Calculated results with some random noise added

We ran approximate r2SCAN on Si(Zn) diffusing via V(Zn) in charge state 0 in ZnS (zinc-blende) and found that its kinetic barrier to long-range diffusion (in all three dimensions) is 2.03 eV. We ran approximate r2SCAN on the +4 state of interstitial C in rutile GeO2 and found that its long-range migration barrier (along [0 0 1]) is 1.64 eV. When a complex of Li at an interstitial site and Mg at a site normally held by Si at nearest-neighbour separation in alpha-quartz SiO2 (P3221) is calculated with approximate HSE06 (remark: the host may rearrange around Mg_Si–Li_i(+2)), the E(+2/+1) − E_VBM is 0.77 eV. When mobile interstitial K [+1] in Si (diamond-cubic) is calculated with approximate HSE06, the migration barrier (in all three dimensions) is 1.41 eV. When the Ge_La-Zr_La pair in hexagonal La2O3 (P-3m1) is calculated with approximate HSE06, the fixed-charge binding energy (q = +2) is -0.04 eV. We ran approximate HSE06 on tin in place of one gallium atom beside substitutional nitrogen on the oxygen sublattice in crystalline InGaZnO4, with Ga and Zn ordered in rows and found that its E_B (neutral) is 1.72 eV. We ran approximate HSE06 on a complex of the Al vacancy and substitutional Ga on the Al site at nearest-neighbour separation in wurtzite AlN (remark: Ga_Al–v_Al can rearrange into a lower defect) and found that its transition level above valence band (0/-1) is 2.11 eV. We ran approximate HSE06 on arsenic in place of one gallium atom next to a copper atom occupying a gallium site in zinc-blende GaAs (F-43m) and found that its transition level below conduction band (+1/0) is 1.38 eV. When S_O with a neighbouring V_O carrying total charge 0 in Y2O3 (Ia-3) (bixbyite) is calculated with approximate HSE06 (remark: At the highest saddle the closed shell isn't the lowest electronic state), the hopping barrier for long-range diffusion (in all three dimensions) is 3 eV. When the 1NN complex of the Si_Ga substitutional defect with an interstitial H atom in zinc-blende GaP (F-43m) is calculated with approximate HSE06, the binding energy (positive if they attract) (Si_Ga(+1) + H_i(-1) → Si_Ga–H_i(0)) is 1.61 eV. We ran approximate r2SCAN on K interstitial [+1] in BAs (F-43m) (zinc-blende) and found that its migration barrier (in all three dimensions) is 0.93 eV. We ran approximate r2SCAN on Ga(i) in charge state +1 in CaF2 (fluorite-type) and found that its activation energy for migration (in all three dimensions) is 1.51 eV. We ran approximate HSE06 on the nearest-neighbour configuration of a single La atom replacing Al and substitutional Ti on the Al site in α-Al2O3 and found that its binding energy (attraction positive) for La_Al(0) + Ti_Al(-1) + e⁻ → La_Al–Ti_Al(-2) is -0.01 eV. When Se substituting for P with Cd substituting for In as its nearest neighbour in cubic InP (F-43m) is calculated with approximate HSE06, the binding energy of the pair in charge state 0 is 0.72 eV. When a complex of F on the S site and substitutional Se on the S sublattice in 2H-MoS2 is calculated with approximate HSE06 (remark: F_S–Se_S(0) has its parts in two layers), the transition level above valence band (+1/0) is 0.84 eV. When the O_C-P_C complex in 4H-SiC is calculated with approximate HSE06, the neutral binding energy is 0.84 eV.